Estimates only: a machine-learned model predicted what each named method would give, and no value below is a calculation or measurement. Some random noise has been added.

For reference, the surrogate r²SCAN segregation energy (dopant energy at the best interface site minus that inside the semiconductor) for carbon on a host lattice site at the buried interface of ScRh$_{3}$-covered Si(110) (remark: an idealized interface) is -1.2 eV.
When a layer of Pd(001) on a substrate of SrMoO$_{3}$(110) with manganese impurities at 1.2e15 cm⁻² sandwiched between them (remark: not checked against measurements) is treated with surrogate r²SCAN, the relaxed interfacial work of separation is 2.40 J/m2.
Applied to a complex of a Nb interstitial defect and a Li interstitial defect in zinc-blende SiGe (ordered alloy structure), surrogate HSE gives the pairing energy (neutral pair from neutral constituents, positive = bound) as 0.78 eV.
For the relaxed work of adhesion of Ru(0001) on SrO(001) with carbon at a dose of 6.5e14 cm^-2 trapped beneath the film (remark: not checked against measurements), surrogate r²SCAN yields 1.15 J/m2.
The entry for the complex formed by a chlorine atom occupying an oxygen lattice site and a silver interstitial (Cl_O–Agᵢ) in rutile TiO₂ (P4₂/mnm) records the surrogate HSE Eb for neutral pair from neutral constituents (> 0 is attractive) as about 0.1 eV.
At the surrogate HSE level, the binding energy of the complex (positive means attraction) for neutral defects for a pair made of an Ag dopant on an Al site and F at an interstitial site in θ-alumina is 0.77 eV.
We consider an extra silver atom between lattice sites placed at the La$_{5}$Si$_{3}$-on-Si(001) interface (remark: an idealized interface), for which the surrogate r²SCAN bulk-to-interface transfer energy (dopant energy at the best interface site minus that in the semiconductor) is about -2.3 eV.
With exchange and correlation described by surrogate HSE, the binding energy (neutral pair from neutral constituents, isolated defects minus complex) for a defect pair of a Si vacancy defect and As incorporated on the Ge sublattice (VSi–AsGe) in zincblende Si<sub>0.5</sub>Ge<sub>0.5</sub> (F-43m, #216, ordered alloy phase) is 1.55 eV.
For an interface holding hydrogen at an areal density of 12.5 nm^-2 between Au(111) and BaO-terminated BaZrO$_{3}$(001) (remark: this method failed a lab check: a work of adhesion's change between two substrates), the work of separation (relaxed, with the impurity staying on whichever surface gives the lower energy) expected from surrogate r²SCAN+rVV10 is about 0.9 J/m2.
